Formula, Space group, Functional, Result
NbSe4, C2/c, ML-r²SCAN and r²SCAN+rVV10, high-frequency dielectric constant 9.2
ZrO(SeO3), P21/m, ML-DFT (r2SCAN), high-frequency dielectric constant 3.92
Rb2CO3, No. 62, ML-DFT (r2SCAN), electronic part of the relative permittivity at the r²SCAN level 2.36
Zn4V2O9, P21, ML-hybrid DFT (HSE06), high-frequency dielectric constant 3.90
CdSe, No. 7, ML-DFT (r2SCAN), electronic part of the relative permittivity at the r²SCAN level 6.49
Li2TlCa4InO8, I4mm, ML-r²SCAN and r²SCAN+rVV10, high-frequency dielectric constant 4.31
SrIn2TiO6, No. 146, ML-DFT (r2SCAN), electronic part of the relative permittivity at the r²SCAN level 4.47
Li4YMgP3, No. 25, ML-hybrid DFT (HSE06), high-frequency dielectric constant 7.80
Ga6Rh4Se15, No. 58, ML-hybrid DFT (HSE06), high-frequency dielectric constant 9.2
LiRa2BiTe, No. 166, ML-DFT (r2SCAN), electronic part of the relative permittivity at the r²SCAN level 7.16
BaMgCrF7, No. 14, ML-hybrid DFT (HSE06), high-frequency dielectric constant 2.29
Li3Bi2ScS6, Cc, ML-DFT (r2SCAN), electronic part of the relative permittivity at the r²SCAN level 8.2
NH4GdP4O12, No. 15, ML-r²SCAN and HSE06, high-frequency dielectric constant 2.52
Ca3Sc2Si3O12, No. 230, ML-hybrid DFT (HSE06), high-frequency dielectric constant 3.14
BeAl2Te4, No. 82, ML-HSEsol, high-frequency dielectric constant 7.19
Hf3In4FeF23, No. 155, ML-r²SCAN+U and HSE06, high-frequency dielectric constant 2.29